Estimates, from a fitted model

Example 2.3. TlSn2Br5 has an ML-estimated melting temperature of 550 K.